Source of all values: a machine-learned model estimating the named method's output, not calculations or measurements. Some random noise has been added.

The surrogate r2SCAN prediction for the relaxed film-substrate work of separation of an interface holding 7.2 H atoms per square nanometre between Rh(111) and WO3(010) (monoclinic tungsten trioxide type) (remark: not checked against measurements) is 0.4 J/m².
The entry for the Pd(001)/Sr-terminated SrHfO3(101) (orthorhombic perovskite type) interface with F at 0.78 monolayer coverage (remark: not checked against measurements) records the surrogate r2SCAN separation energy per unit area (after relaxation, impurity kept on the side that minimizes the energy) as 0.4 J/m².
Entry for Pd(111) deposited over F at 3/4 monolayer coverage on PtCoO2(11-20) (delafossite type) (remark: this method has passed no lab check, and failed one on pairs that react): surrogate r2SCAN+rVV10 work of separation after relaxation = 2.7 J/m².
The work of separation after relaxation that surrogate r2SCAN assigns to Pt(111) on Al2SiO5(001) (andalusite type) with S at a coverage of 1/3 ML between them (remark: not checked against measurements) is 0.3 J/m².
Based on surrogate r2SCAN+rVV10, the interfacial work of separation for Sr-terminated SrSnO3(010) (orthorhombic perovskite type) coated with Ru(0001), with H at a coverage of 0.87 ML at the boundary (remark: this method failed a lab check: a work of adhesion's change between two substrates) is estimated at 0.86 J/m².
